Values estimated by a neural network for materials that may not exist (not first-principles results):

With ML-r2SCAN+rVV10 with HSE06 band edges, we obtain for GaAs(100) on a Ge3N4(10-10) substrate a valence-band edge of the film above that of the substrate of 1.43 eV.

Calculations on Ta2O5(110) on an IrF3(0001) substrate with ML-r2SCAN+rVV10 with HSE06 band edges yield a valence-band edge of the film above that of the substrate of -1.37 eV.

Calculations on Na2Se(111) on a Ba3AsN(110) (Pnma) substrate with ML-r2SCAN+rVV10 with HSE06 band edges yield a valence-band edge of the film above that of the substrate of -2.09 eV.

Calculations on LiI(111) on a Cs2PtSi2(10-10) (P-3m1) substrate with ML-r2SCAN+rVV10 with HSE06 band edges yield a valence-band edge of the film above that of the substrate of -3.07 eV.

With ML-r2SCAN+rVV10 with HSE06 band edges, we obtain for PbSe(110) on a tetragonal BaTiO3(100) substrate, lattice match 2 a valence-band edge of the film above that of the substrate of 2.75 eV.

Calculations on orthorhombic BaTiO3(010) on a Bi2Al4O9(010) substrate with ML-r2SCAN+rVV10 with HSE06 band edges yield a valence-band edge of the film above that of the substrate of -0.18 eV.

Calculations on R-3m Sr3P2O8(0001) on F-43m CdTe(100), fit 2 with ML-r2SCAN+rVV10 with HSE06 band edges yield a valence-band edge of the film above that of the substrate of -1.98 eV.

With ML-r2SCAN+rVV10 with HSE06 band edges, we obtain for Y2Ti2O7(100) on a Sc2O3(100) substrate a valence-band edge of the film above that of the substrate of 0.25 eV.

With ML-r2SCAN+rVV10 with HSE06 band edges, we obtain for F-43m ScPdSb(110) on P63mc InN(11-20) a valence-band edge of the film above that of the substrate of 1.54 eV.

Calculations on LaN(100) on a GaAs(100) substrate, lattice match 4 with ML-r2SCAN+rVV10 with HSE06 band edges yield a valence-band edge of the film above that of the substrate of -0.88 eV.

Calculations on AlN(10-10) on an AlSb(110) substrate with ML-r2SCAN+rVV10 with HSE06 band edges yield a valence-band edge of the film above that of the substrate of -2.51 eV.

Calculations on Ca4As2O(001) on a LiC(011) substrate with ML-r2SCAN+rVV10 with HSE06 band edges yield a valence-band edge of the film above that of the substrate of 3.03 eV.